## glassy HfBaAlOx (Hf:Ba:Al = 70:18:12)
ML-DFT (r2SCAN) results
remark: a learned potential made the glass
DC dielectric constant: 16

## amorphous Ta52Nb48 oxide
ML-DFT (r2SCAN) results
remark: a learned potential made the glass
DC dielectric constant: 21

## glassy Si-Ba-Y-O-N (cation ratio Si:Ba:Y = 51:39:10, N/(N+O) = 0.75)
ML-DFT (r2SCAN) results
remark: a learned potential made the glass
DC dielectric constant: 14

## glassy Ag–Fe–H (55 at.% Ag, 20 at.% Fe and 25 at.% H, density 2.341 g/cm³)
ML-DFT (r2SCAN) results
remark: a learned potential made the glass
DC dielectric constant: 17

## amorphous Hf51Ta29Sc20 oxide
ML-DFT (r2SCAN) results
remark: a learned potential made the glass
DC dielectric constant: 19

## glassy germanium silicon titanium oxide (Ge0.66Si0.2Ti0.14O2)
ML-DFT (r2SCAN) results
remark: a learned potential made the glass
DC dielectric constant: 5.9

## glassy As–Sb–Te–S (21 at.% As, 30 at.% Sb, 34 at.% Te and 15 at.% S)
ML-DFT (r2SCAN) results
remark: a learned potential made the glass
DC dielectric constant: 34

## amorphous Fe55Al35Nb10 oxide
ML-DFT (r2SCAN) results
remark: a learned potential made the glass
DC dielectric constant: 14

## glassy BSiZrOx (B:Si:Zr = 72:25:3)
ML-DFT (r2SCAN) results
remark: a learned potential made the glass
DC dielectric constant: 3.7

## amorphous Te49Pb39La12 oxide
ML-DFT (r2SCAN) results
remark: a learned potential made the glass
DC dielectric constant: 19

## glassy Ge-Sc-Zr-Al-O-N (cation ratio Ge:Sc:Zr:Al = 42:31:18:9, N/(N+O) = 0.25)
ML-DFT (r2SCAN) results
remark: a learned potential made the glass
DC dielectric constant: 16

## glassy Hf-La-Ti-O-N (cation ratio Hf:La:Ti = 83:12:5, N/(N+O) = 0.5)
ML-DFT (r2SCAN) results
remark: a learned potential made the glass
DC dielectric constant: 25

## glassy BiBNbOx (Bi:B:Nb = 60:26:14)
ML-DFT (r2SCAN) results
remark: a learned potential made the glass
DC dielectric constant: 23

## glassy Ag–Sb–Se–S (11 at.% Ag, 6 at.% Sb, 63 at.% Se and 20 at.% S)
ML-DFT (r2SCAN) results
remark: a learned potential made the glass
DC dielectric constant: 15

## glassy AlLaNbOx (Al:La:Nb = 69:25:6)
ML-DFT (r2SCAN) results
remark: a learned potential made the glass
DC dielectric constant: 14

## amorphous Se47La40In13 oxide
ML-DFT (r2SCAN) results
remark: a learned potential made the glass
DC dielectric constant: 14

## amorphous Al50Cu50 oxynitride with 20% N
ML-DFT (r2SCAN) results
remark: a learned potential made the glass
DC dielectric constant: 11

## glassy MgTaSiNbOx (Mg:Ta:Si:Nb = 48:35:12:5)
ML-DFT (r2SCAN) results
remark: a learned potential made the glass
DC dielectric constant: 13

## amorphous Si64Ni23Mg13 oxynitride with 56% N
ML-DFT (r2SCAN) results
remark: a learned potential made the glass
DC dielectric constant: 9

## glassy tin zinc hafnium oxide (Zn/(Sn+Zn+Hf) = 0.15, Hf/(Sn+Zn+Hf) = 0.09)
ML-DFT (r2SCAN) results
remark: a learned potential made the glass
DC dielectric constant: 15

## glassy Al-Ba-W-O-N (cation ratio Al:Ba:W = 49:33:18, N/(N+O) = 0.34)
ML-DFT (r2SCAN) results
remark: a learned potential made the glass
DC dielectric constant: 12

## amorphous Al58Zn25Ti17 oxide
ML-DFT (r2SCAN) results
remark: a learned potential made the glass
DC dielectric constant: 12

## glassy HfLaTiOx (Hf:La:Ti = 65:25:10)
ML-DFT (r2SCAN) results
remark: a learned potential made the glass
DC dielectric constant: 21

## amorphous N82La18 oxide
ML-DFT (r2SCAN) results
remark: a learned potential made the glass
DC dielectric constant: 9